ML-hybrid DFT (HSE06) gives amorphous Si57Y31Ti12 oxide (remark: a learned potential made the glass) an estimated band gap including tail states of 4.7 eV.

ML-DFT (r2SCAN) predicts that glassy Si0.6Al0.24Ti0.16O1.253N0.418 (remark: a learned potential made the glass) has a formation energy of -2.5 eV per atom.

ML-DFT (r2SCAN) gives monoclinic CeMn4Rh2 (Pm) a formation energy of -0.4 eV per atom.

ML-DFT (r2SCAN) gives tetragonal Sr3Sc21TiZn9In3 (P4mm) a ħω_p of 1.6 eV.